Approximate values from a learned model:

ML-DFT-HSE06 predicts that PdSnO3 [R-3] has an ε_inf of 5.12.

ML-DFT-r2SCAN gives an isolated Fe impurity in cubic scandium [Im-3m] a solution energy relative to the elemental solute of 0.59 eV.

ML-DFT-r2SCAN gives orthorhombic Ca2OS [Pmmn] an isotopically pure average lattice thermal conductivity at 300 K (r2SCAN, BTE) of 7.4 W/m-K.

ML-DFT-r2SCAN gives monoclinic La2MgHfO6 [P21/c] a high-frequency dielectric constant ε∞ (r2SCAN) of 4.34.

ML-DFT-r2SCAN gives triclinic Ta3Ti6Zn6As2Au [P1] a ħω_p of 2.03 eV.

ML-DFT-HSE06 gives Rb3ScGe5P3BrO15 [P21/m] a predicted bandgap of 4.22 eV.

ML-DFT-r2SCAN predicts that the point defect v_{Zr}× in triclinic Li2Zr9Nb6S3O40 [P-1] (Zr-rich) has a defect formation enthalpy ΔHf of 10.64 eV.

ML-DFT-r2SCAN gives tetragonal CaPdBi2 [P4/nmm] an enthalpy of formation of -0.60 eV/atom.